compound	space group	system	theory	remark	result
LaInO3/K0.5Na0.5SbO3 on PrScO3(001)	-	-	an ML model of a dielectric-dependent hybrid+SOC	this method failed a lab check	valence band step from K0.5Na0.5SbO3 to LaInO3 0.57 eV
Cd0.5625Zn0.4375Se/Zn0.0625Cd0.25Mg0.6875Se interface on a (001) Zn0.375Cd0.625Se substrate	-	-	ML-HSE06+SOC	this method failed a lab check	conduction band step from Zn0.4375Cd0.5625Se to Zn0.0625Cd0.25Mg0.6875Se 0.58 eV
La3Mg21ScOsRh2	R-3m	-	ML-DFT-r2SCAN	-	formation energy from the elements -0.16 eV atom⁻¹
BiInO2(001) surface	Pnma	-	ML-r2SCAN+rVV10	-	electron work function 4.19 eV
Ca2Ir2Sn2B	C2/m	-	ML-DFT-r2SCAN	-	G 34.4 GPa
BeS	F-43m	sodium interstitial defect, at the allowed chemical potentials that minimize its formation energy	ML-r2SCAN with HSE06 band edges	further charges may be stable	formation energy with the Fermi level at midgap 2.93 eV
Sr2InN	P21/m	(100) surface	ML-DFT-r2SCAN	-	electron work function 2.84 eV
SnBi2O4	I-42d	-	ML-DFT-r2SCAN	-	static dielectric constant ε0 38.1
a-Ge-Te-Ga (25 at.% Te and 14 at.% Ga, balance Ge)	-	-	ML-DFT-r2SCAN	a learned potential made the glass	static relative permittivity εr 22.2
CaAg2Si2	I4/m	Ag_Si–Si_Ag double antisite, charge: 0	ML-DFT-r2SCAN	-	energy cost of swapping two nearby atoms 0.94 eV
amorphous Bi69Ca31 oxide	-	-	ML-DFT-r2SCAN	a learned potential made the glass	static relative permittivity εr 19.6
BaSi8W48C7	P4/mmm	-	ML-DFT-r2SCAN	-	formation energy from the elements -0.07 eV atom⁻¹
RbBaYMoO6	F-43m	temperature: 300	ML-DFT-r2SCAN	-	direction-averaged phonon thermal conductivity of the isotopically pure crystal at 300 K from the Boltzmann transport equation with r2SCAN 3.4 W/m-K
Re (0001) in contact with Si2N2O (010)	-	-	ML-r2SCAN+rVV10	this method failed a lab check	ideal work of separation (W_sep) 2.50 J/m2
Ca2Al7PO15	I-43d	-	ML-DFT-r2SCAN	-	bulk modulus 125 GPa
LaNb3O9	C2	-	ML-DFT-r2SCAN	-	hole eff. mass 2.65 m₀